Surrogate-model predictions

monoclinic Ni<sub>3</sub>Sn<sub>4</sub>(20-1) on a cubic HfIr<sub>3</sub>(100) substrate by ML-estimated r2SCAN+rVV10 -> work of separation 3.73 J/m²
tetragonal BaSe<sub>3</sub>(100) on a tetragonal CaZnF<sub>4</sub>(112) substrate by ML-estimated r2SCAN+rVV10 -> work of separation 0.69 J/m²
hexagonal YbSi<sub>2</sub>(11-20) on a tetragonal TaAs(101) substrate by ML-estimated r2SCAN+rVV10 -> work of separation 2.26 J/m²
tetragonal PrSF(001) on a rhombohedral KLaS<sub>2</sub>(10-14) substrate by ML-estimated r2SCAN+rVV10 -> work of separation 0.46 J/m²
cubic Pb(111) on an orthorhombic LaYO<sub>3</sub>(001) substrate by ML-estimated r2SCAN+rVV10 (remark: this method failed a lab check: work of separation) -> work of separation 0.75 J/m²
trigonal Sc<sub>2</sub>C(10-10) on a tetragonal CuInSe<sub>2</sub>(103) substrate by ML-estimated r2SCAN+rVV10 (remark: this method failed a lab check: work of separation) -> work of separation 2.59 J/m²
tetragonal WSi<sub>2</sub>(101) on a hexagonal SrCuAs(0001) substrate by ML-estimated r2SCAN+rVV10 (remark: this method failed a lab check: work of separation) -> work of separation 1.23 J/m²
Pm-3m YPd3(110) on Pm-3m SrZrO3(100) by ML-estimated r2SCAN+rVV10 (remark: this method failed a lab check: work of separation) -> work of separation 1.8 J/m²
trigonal SrMg<sub>2</sub>As<sub>2</sub>(0001) on a cubic BaF<sub>2</sub>(110) substrate by ML-estimated r2SCAN+rVV10 -> work of separation 0.69 J/m²
Pm-3m ScPd3(100) on P63/mcm Zr5Al3C(10-10) by ML-estimated r2SCAN+rVV10 -> work of separation 4.18 J/m²
cubic LaMg<sub>2</sub>(110) on a tetragonal TaAs(001) substrate by ML-estimated r2SCAN+rVV10 -> work of separation 3.16 J/m²
cubic PrHg(111) on a cubic NbN(100) substrate by ML-estimated r2SCAN+rVV10 -> work of separation 1.67 J/m²
P4/mmm CoPt(100) on P63/mmc GaS(0001) by ML-estimated r2SCAN+rVV10 (remark: this method failed a lab check: work of separation) -> work of separation 1.04 J/m²
cubic LaPt<sub>2</sub>(110) on a cubic TaC(100) substrate by ML-estimated r2SCAN+rVV10 -> work of separation 2.46 J/m²
F-43m AlSb(110) on Pm-3m RbCaF3(110) by ML-estimated r2SCAN+rVV10 -> work of separation 1.13 J/m²
F-43m GaSb(110) on R-3m RbTmO2(10-14) by ML-estimated r2SCAN+rVV10 -> work of separation 0.45 J/m²
P4/nmm ThOTe(001) on I-42d ZnSnAs2(100) by ML-estimated r2SCAN+rVV10 -> work of separation 0.37 J/m²
cubic LuMg(100) on a cubic YPt<sub>3</sub>(100) substrate by ML-estimated r2SCAN+rVV10 -> work of separation 5.05 J/m²
tetragonal NbP(001) on an orthorhombic Cu<sub>2</sub>CdSiSe<sub>4</sub>(010) substrate by ML-estimated r2SCAN+rVV10 (remark: this method failed a lab check: work of separation) -> work of separation 2.24 J/m²
hexagonal TaB<sub>2</sub>(10-12) on a cubic Ca(100) substrate by ML-estimated r2SCAN+rVV10 -> work of separation 2.44 J/m²
cubic NdMg<sub>2</sub>(111) on a cubic ErMg(111) substrate by ML-estimated r2SCAN+rVV10 -> work of separation 2.01 J/m²
cubic VH<sub>2</sub>(111) on an orthorhombic CaPtO<sub>3</sub>(110) substrate by ML-estimated r2SCAN+rVV10 (remark: this method failed a lab check: work of separation) -> work of separation 3.22 J/m²
orthorhombic CoB(110) on a tetragonal AgLaOS(102) substrate by ML-estimated r2SCAN+rVV10 (remark: this method failed a lab check: work of separation) -> work of separation 1.86 J/m²
P63/mmc Ru(0001) on P-4m2 AlGaAs2(001) [zincblende (100)] by ML-estimated r2SCAN+rVV10 (remark: this method failed a lab check: work of separation) -> work of separation 2.36 J/m²